Machine-learning estimates, not calculations

At the estimated r2SCAN+rVV10 level, Fd-3m YIr2(100) on Pm-3m TbHg(100) shows a work of interfacial separation of 4.11 J m-2.

According to estimated r2SCAN+rVV10, a film of Pnma Cr3C (011) on P6_3/mmc Nb2AlC (0001) has a work of interfacial separation of 5.25 J m-2.

At the estimated r2SCAN+rVV10 level, a film of Pm-3m SrTl (110) on Fm-3m LiF (100) (remark: this method failed a lab check: work of separation) shows a work of interfacial separation of 0.46 J m-2.

According to estimated r2SCAN+rVV10, a film of Pm-3m KZnF3 (100) on Pnnm Bi2O2S (011) has a work of interfacial separation of 0.75 J m-2.

According to estimated r2SCAN+rVV10, a film of Pmc2_1 AlGaN2 (010) [wurtzite (10-10)] on Cmcm BaCu4S3 (010) has a work of interfacial separation of 0.6 J m-2.

At the estimated r2SCAN+rVV10 level, Sr (001)/VC (110) (rock salt type) (remark: this method has passed no lab check, and failed one on pairs that react) shows a work of separation (WoS) of 2.46 J m-2.

According to estimated r2SCAN+rVV10, a film of Pm-3m TiRe (111) on P6/mmm AlB2 (10-11) has a work of interfacial separation of 4.39 J m-2.

At the estimated r2SCAN+rVV10 level, a film of Fd-3m Lu2Ti2O7 (110) on R-3m LaSb5O12 (10-14) shows a work of interfacial separation of 1.12 J m-2.

At the estimated r2SCAN+rVV10 level, a film of P6_3/mmc TiSe (10-10) on Im-3m Nb (110) shows a work of interfacial separation of 2.58 J m-2.

According to estimated r2SCAN+rVV10, a film of P6_3/mmc Ti2GaC (0001) on P-3m1 Co2AlSi2 (11-20) has a work of interfacial separation of 4.45 J m-2.

At the estimated r2SCAN+rVV10 level, a film of P-62m Pd2Si (10-10) on Fm-3m PbF2 (111) (remark: this method failed a lab check: work of separation) shows a work of interfacial separation of 0.83 J m-2.

According to estimated r2SCAN+rVV10, a film of I4/mcm TiSb2 (101) on I4/mcm Cr5B3 (001) has a work of interfacial separation of 3.75 J m-2.

According to estimated r2SCAN+rVV10, Pt(111) on NbC(001) (rock salt structure) (remark: this method has passed no lab check, and failed one on pairs that react) has a work of separation (WoS) of 3.24 J m-2.

At the estimated r2SCAN+rVV10 level, P6/mmm HfB2(11-20) on P42/nmc ZrO2(100) (remark: this method failed a lab check: work of separation) shows a work of interfacial separation of 3.34 J m-2.

At the estimated r2SCAN+rVV10 level, a film of Pm-3m YPt3 (110) on I4/mmm Bi2O2Se (112) (remark: this method failed a lab check: work of separation) shows a work of interfacial separation of 2.13 J m-2.

At the estimated r2SCAN+rVV10 level, a film of P4/nmm InBi (001) on Pm-3m HfIr3 (100) shows a work of interfacial separation of 3 J m-2.

At the estimated r2SCAN+rVV10 level, P-421c Pd4S(100) on Pm-3m FeNi3(111) shows a work of interfacial separation of 3.46 J m-2.

According to estimated r2SCAN+rVV10, Cmc21 K2S3(110) on Cmcm BaPdS2(110) has a work of interfacial separation of 0.48 J m-2.

At the estimated r2SCAN+rVV10 level, a film of P6_3/mmc Ru (0001) on Pmc2_1 AlInN2 (010) [wurtzite (10-10)] (remark: this method failed a lab check: work of separation) shows a work of interfacial separation of 2.71 J m-2.

At the estimated r2SCAN+rVV10 level, NiAl (110)/SiO2 (101) (α-cristobalite structure) (remark: this method failed a lab check: a work of adhesion's change between two substrates) shows a work of separation (WoS) of 0.24 J m-2.

At the estimated r2SCAN+rVV10 level, Ce (001)/ZrO2 (210) (polar orthorhombic hafnia structure) (remark: this method failed a lab check: a work of adhesion's change between two substrates) shows a work of separation (WoS) of 1.95 J m-2.

According to estimated r2SCAN+rVV10, P4/mmm FePt(100) on Im-3m Cr(110) has a work of interfacial separation of 4.85 J m-2.

According to estimated r2SCAN+rVV10, a film of Pnma NiSi (001) on P6/mmm LaCu2 (10-11) has a work of interfacial separation of 3 J m-2.

According to estimated r2SCAN+rVV10, Cd (0001)/Ta-ended TaN (10−11) (tungsten carbide structure) (remark: this method has passed no lab check, and failed one on pairs that react) has a work of separation (WoS) of 2.43 J m-2.